Estimated by a model fitted to DFT

crystal  symmetry  system  method  migration barrier [eV]
fluorite-type CaF$_{2}$  -  diffusion of Ca-site Ge via Ca vacancies, q=0  ML-estimated DFT-r2SCAN  2.03
4H-SiC  -  Co diffusing interstitially, q=+1  ML-DFT-r2SCAN  2.23
zinc-blende ZnSe  -  Ti diffusing interstitially, q=+2  ML-DFT-HSE06  1.28
Si  Fd-3m  In migration by the vacancy mechanism, diamond-cubic, on Si's site, paired with a vacancy of Si, charge +1  surrogate DFT-r2SCAN  2.1
orthorhombic NiSi  -  diffusion of Ni-site As via Ni vacancies  ML-DFT-r2SCAN  2.33
diamond-cubic C  -  B diffusing interstitially, q=-2  surrogate DFT-r2SCAN  2.67
ordered crystalline ZnGaInO$_{4}$  -  Pt diffusing interstitially, q=0  estimated DFT-HSE06  1
NiSi2  Fm-3m  Ru migration by the vacancy mechanism, fluorite-type, on Si's site, paired with a vacancy of Si  ML-predicted DFT-r2SCAN  2.05
ZrO2  P42/nmc  Co migration by the interstitial mechanism, tetragonal, charge 0  estimated DFT-r2SCAN  1.53
θ-Al$_{2}$O$_{3}$  -  Fe diffusing interstitially, q=0  ML-DFT-HSE06  0.13
bixbyite In$_{2}$O$_{3}$  -  P diffusing interstitially, q=+3  estimated DFT-r2SCAN  1.59
GaP  F-43m  Ca migration by the vacancy mechanism, zinc-blende, on Ga's site, paired with a vacancy of Ga, charge -4  estimated DFT-r2SCAN  2.21
Sc2O3  Ia-3  Sn migration by the interstitial mechanism, bixbyite, charge 0  surrogate DFT-HSE06  1.17
rock-salt TaC  -  F diffusing interstitially  ML-predicted DFT-r2SCAN  1.33
rhombohedral YOF  -  P diffusing interstitially, q=+1  surrogate DFT-HSE06  1.55
MgO  Fm-3m  Br migration by the vacancy mechanism, rock-salt, on O's site, paired with a vacancy of O, charge +1  surrogate DFT-r2SCAN  4.61
bcc Nb  -  diffusion of Nb-site Zn via Nb vacancies  ML-estimated DFT-r2SCAN  0.97
wurtzite BeO  -  B diffusing interstitially, q=+1  estimated DFT-r2SCAN  1.15
zinc-blende ZnTe  -  Si diffusing interstitially, q=+2  ML-DFT-r2SCAN  0.7
hexagonal La$_{2}$O$_{3}$  -  Cl diffusing interstitially, q=+1  surrogate DFT-HSE06  1.4
orthorhombic YF$_{3}$  -  I diffusing interstitially, q=-1  ML-DFT-r2SCAN  0.89
cuprite Cu$_{2}$O  -  Ag diffusing interstitially, q=+1  surrogate DFT-r2SCAN  0.29
GaN  P63mc  Br migration by the vacancy mechanism, wurtzite, on N's site, paired with a vacancy of N, charge +1  surrogate DFT-r2SCAN  4.37
Ga2O3  C2/m  Zn migration by the vacancy mechanism, β-phase, on Ga's site, paired with a vacancy of Ga, charge -3  surrogate DFT-r2SCAN  2.09